ML-r2SCAN and r2SCAN+rVV10 gives KScO2 (R-3m) a refractive index anisotropy (Δn) of 0.156.

ML-r2SCAN predicts that KAsO2NH (R-3) has a refractive index anisotropy (Δn) of 0.038.

ML-HSE06 predicts that Rb2ThCl6 (I4/mmm) has a refractive index anisotropy (Δn) of 0.014.

ML-r2SCAN+U and HSE06 gives Ti3Ni2O8 (C2/m) a refractive index anisotropy (Δn) of 0.286.

ML-r2SCAN and r2SCAN+rVV10 gives Ag5SbS4 (Cmc21) a refractive index anisotropy (Δn) of 0.115.

ML-r2SCAN, of the electrons alone, at long wavelengths predicts that ZnHoPO (P4/nmm) has a refractive index anisotropy (Δn) of 0.363.

ML-HSE06 gives Mo3Ac2O12 (P-421m) a refractive index anisotropy (Δn) of 0.022.

ML-HSE06 predicts that Pb4(CO3)I6·H2O (P21/m) has a refractive index anisotropy (Δn) of 0.182.

ML-r2SCANh, of the electrons alone, at long wavelengths gives Am2GeO4(CN2) (C2) a refractive index anisotropy (Δn) of 0.221.

ML-r2SCAN predicts that K7TaS6O24 (R-3) has a refractive index anisotropy (Δn) of 0.011.

ML-HSE06 predicts that InCa2F7 (P21/c) has a refractive index anisotropy (Δn) of 0.010.

ML-HSE06 gives Cu2BeSiS4 (Pmn21) a refractive index anisotropy (Δn) of 0.098.